Surrogate-model predictions

Formula	Method	Remark	Work of separation [J m⁻²]
Sr(111) on LaAlO3(11−20) (rhombohedral perovskite structure)	estimated r²SCAN+rVV10	this method failed a lab check: a work of adhesion's change between two substrates	0.92
P63/mmc Ru(10-11) on I4/mmm Ba2ZrS4(001)	estimated r²SCAN+rVV10	this method failed a lab check: work of separation	2.04
Fm-3m YH2(110) on Cmcm ScGe(010)	estimated r²SCAN+rVV10	-	1.77
tetragonal MoO2(100)/cubic NbIr3(111)	estimated r²SCAN+rVV10	-	2.65
cubic Ir2P(100)/hexagonal VP(10-10)	estimated r²SCAN+rVV10	-	4.55
Os(0001) on LiCl(110) (rock salt structure)	estimated r²SCAN+rVV10	this method failed a lab check: a work of adhesion's change between two substrates	0.66
cubic Pb(110)/cubic In2O3(100)	estimated r²SCAN+rVV10	this method failed a lab check: work of separation	1.75
cubic YMg(111)/hexagonal LiPd(10-11)	estimated r²SCAN+rVV10	-	2.23
cubic LuPd(100)/orthorhombic GaO2H(100)	estimated r²SCAN+rVV10	this method failed a lab check: work of separation	2.3
tetragonal La2O2Te(101)/orthorhombic BeO2H2(101)	estimated r²SCAN+rVV10	-	0.63
cubic AlAs(110)/tetragonal PbTiO3(100)	estimated r²SCAN+rVV10	-	1.08
Fm-3m MnS(100) on P4/nmm CaHCl(001)	estimated r²SCAN+rVV10	-	0.62